According to ML-DFT (r2SCAN), amorphous Si76Zr18Ti6 oxynitride with 55% N (remark: a learned potential made the glass) has a low-frequency dielectric constant of 10.2.

At the ML-DFT (r2SCAN) level, amorphous Ti86Hf14 oxide (remark: a learned potential made the glass) shows a low-frequency dielectric constant of 29.8.

At the ML-DFT (r2SCAN) level, Si-Al-O-N glass (cation ratio Si:Al = 94:6, N/(N+O) = 0.39) (remark: a learned potential made the glass) shows a low-frequency dielectric constant of 5.80.

According to ML-DFT (r2SCAN), amorphous Ta60Al26Te14 oxide (remark: a learned potential made the glass) has a low-frequency dielectric constant of 14.6.

According to ML-DFT (r2SCAN), Si0.67P0.18Al0.15Ox glass (remark: a learned potential made the glass) has a low-frequency dielectric constant of 4.11.

At the ML-DFT (r2SCAN) level, amorphous Ta49Nb35La16 oxide (remark: a learned potential made the glass) shows a low-frequency dielectric constant of 20.4.

At the ML-DFT (r2SCAN) level, amorphous Ga32Se53Te15 (remark: a learned potential made the glass) shows a low-frequency dielectric constant of 13.9.

According to ML-DFT (r2SCAN), amorphous Zn40In27Ga19Sn14 oxide (remark: a learned potential made the glass) has a low-frequency dielectric constant of 14.2.

At the ML-DFT (r2SCAN) level, amorphous Hf39Al37P24 oxide (remark: a learned potential made the glass) shows a low-frequency dielectric constant of 9.9.

According to ML-DFT (r2SCAN), Nb0.52Ti0.33Ge0.15Ox glass (remark: a learned potential made the glass) has a low-frequency dielectric constant of 21.5.

At the ML-DFT (r2SCAN) level, Ti0.58Ta0.3Bi0.12Ox glass (remark: a learned potential made the glass) shows a low-frequency dielectric constant of 27.1.

At the ML-DFT (r2SCAN) level, AlZrHfYOx glass (Al:Zr:Hf:Y = 77:9:7:7) (remark: a learned potential made the glass) shows a low-frequency dielectric constant of 11.3.

At the ML-DFT (r2SCAN) level, Ta0.48Te0.35Hf0.17Ox glass (remark: a learned potential made the glass) shows a low-frequency dielectric constant of 18.8.

According to ML-DFT (r2SCAN), amorphous Hf80Zr20 oxide (remark: a learned potential made the glass) has a low-frequency dielectric constant of 20.3.

At the ML-DFT (r2SCAN) level, amorphous P43Na40Ni17 oxynitride with 74% N (remark: a learned potential made the glass) shows a low-frequency dielectric constant of 9.2.

According to ML-DFT (r2SCAN), Zr0.31Ta0.29Sc0.22Y0.18Ox glass (remark: a learned potential made the glass) has a low-frequency dielectric constant of 21.4.

According to ML-DFT (r2SCAN), amorphous Sn oxynitride with 29% N (remark: a learned potential made the glass) has a low-frequency dielectric constant of 20.2.

At the ML-DFT (r2SCAN) level, Si-Ba-Sr-O-N glass (cation ratio Si:Ba:Sr = 62:25:13, N/(N+O) = 0.35) (remark: a learned potential made the glass) shows a low-frequency dielectric constant of 10.4.

At the ML-DFT (r2SCAN) level, Zn0.52Ge0.23Sn0.14W0.11Ox glass (remark: a learned potential made the glass) shows a low-frequency dielectric constant of 12.3.

According to ML-DFT (r2SCAN), Zr-B-Ca-O-N glass (cation ratio Zr:B:Ca = 85:11:4, N/(N+O) = 0.21) (remark: a learned potential made the glass) has a low-frequency dielectric constant of 24.1.

At the ML-DFT (r2SCAN) level, Ba-Si-Ta-B-O-N glass (cation ratio Ba:Si:Ta:B = 50:35:9:6, N/(N+O) = 0.15) (remark: a learned potential made the glass) shows a low-frequency dielectric constant of 12.1.

At the ML-DFT (r2SCAN) level, Mg–Se–S glass (31 at.% Mg, 65 at.% Se and 4 at.% S) (remark: a learned potential made the glass) shows a low-frequency dielectric constant of 11.0.

At the ML-DFT (r2SCAN) level, amorphous Ge12Sb9Bi6S73 (remark: a learned potential made the glass) shows a low-frequency dielectric constant of 9.6.

According to ML-DFT (r2SCAN), Si-Al-Hf-O-N glass (cation ratio Si:Al:Hf = 65:21:14, N/(N+O) = 0.79) (remark: a learned potential made the glass) has a low-frequency dielectric constant of 10.5.